However they are worded, all statements below give machine-learned estimates of the named method's results, not calculations or measurements. Some random noise has been added.

For In on the Ge sublattice in the interfacial region of CuZn/Ge(001) (remark: an idealized interface), we find the ML-predicted r2SCAN interface segregation energy to be -0.6 eV.
The table lists the ML-predicted r2SCAN best-site segregation energy for the Ga-on-Ge substitution at the interface between Rh and Ge(110) (remark: an idealized interface) as -0.55 eV.
The ML-predicted r2SCAN number for the segregation energy (final minus initial energy as the dopant leaves the semiconductor interior for the best interface site) of the Co interstitial sitting between the ZrGe film and the Ge(111) surface (remark: an idealized interface) is -1.4 eV.
Checked the ML-predicted r2SCAN segregation energy (dopant energy at the best interface site minus that inside the semiconductor) for one S atom in place of a host Ge atom at the interface between ZrGe2 and Ge(001) (remark: an idealized interface) and got -3.0 eV.
ML-predicted r2SCAN puts the segregation energy for the Rh2Ge/Si(001) heterointerface hosting an extra Na atom between lattice sites (remark: an idealized interface) at -2.3 eV.
